## amorphous Sr19Se81
ML-r²SCAN+rVV10 results
remark: a learned potential made the glass
E: 19.1 GPa

## amorphous Al33.7Hf2.4Si1.6La1.6O60.8
ML-r²SCAN+rVV10 results
remark: a learned potential made the glass
E: 148 GPa

## amorphous La71Sr25Ni4 oxide
ML-r²SCAN+rVV10 results
remark: a learned potential made the glass
E: 67 GPa

## amorphous Y24.4La15.6O60
ML-r²SCAN+rVV10 results
remark: a learned potential made the glass
E: 93 GPa

## amorphous Si29.1B12.5O21N37.4
ML-r²SCAN+rVV10 results
remark: a learned potential made the glass
E: 164 GPa

## amorphous Al28.1Si9.9O62
ML-r²SCAN+rVV10 results
remark: a learned potential made the glass
E: 128 GPa

## amorphous Sb49In23Se28
ML-r²SCAN+rVV10 results
remark: a learned potential made the glass
E: 34.1 GPa

## amorphous Ca42.7Sc5.8O51.5
ML-r²SCAN+rVV10 results
remark: a learned potential made the glass
E: 74 GPa

## amorphous B20.1W8In3.5Ge3.1O65.4
ML-r²SCAN+rVV10 results
remark: a learned potential made the glass
E: 36.9 GPa

## amorphous Si27.6Sr12.4O45N15
ML-r²SCAN+rVV10 results
remark: a learned potential made the glass
E: 84 GPa

## amorphous germanium-arsenic-selenium-sulfur (11 at.% Ge, 21 at.% As, 63 at.% Se and 5 at.% S)
ML-r²SCAN+rVV10 results
remark: a learned potential made the glass
E: 13.9 GPa

## amorphous Bi27.8Ti6.7Pb5.2O60.3
ML-r²SCAN+rVV10 results
remark: a learned potential made the glass
E: 44.0 GPa

## amorphous Zr49Ti42La9 oxide
ML-r²SCAN+rVV10 results
remark: a learned potential made the glass
E: 125 GPa

## amorphous Pb26.1Si16O58
ML-r²SCAN+rVV10 results
remark: a learned potential made the glass
E: 38.7 GPa

## amorphous Si54Ti26Ni20 oxide
ML-r²SCAN+rVV10 results
remark: a learned potential made the glass
E: 71 GPa

## amorphous Al23.3Sn9.5Ba6.7O60.6
ML-r²SCAN+rVV10 results
remark: a learned potential made the glass
E: 104 GPa

## amorphous Ca69Zr31 oxide
ML-r²SCAN+rVV10 results
remark: a learned potential made the glass
E: 86 GPa

## amorphous SiN0.099 (2.321 g/cm3)
ML-r²SCAN+rVV10 results
remark: a learned potential made the glass
E: 120 GPa

## amorphous Si24.5B6.9Al5.1O56.5N7
ML-r²SCAN+rVV10 results
remark: a learned potential made the glass
E: 74 GPa

## amorphous SiC0.408 (2.312 g/cm3)
ML-r²SCAN+rVV10 results
remark: a learned potential made the glass
E: 139 GPa

## amorphous Al44Zr34Ba22 oxide
ML-r²SCAN+rVV10 results
remark: a learned potential made the glass
E: 92 GPa

## amorphous Zn18.5Ge10.7In9.9Sn2.1O58.8
ML-r²SCAN+rVV10 results
remark: a learned potential made the glass
E: 92 GPa

## amorphous Si24.6La12.3Ca5.5O25.9N31.6
ML-r²SCAN+rVV10 results
remark: a learned potential made the glass
E: 110 GPa

## amorphous Al50Si32Ca18 oxynitride with 20% N
ML-r²SCAN+rVV10 results
remark: a learned potential made the glass
E: 120 GPa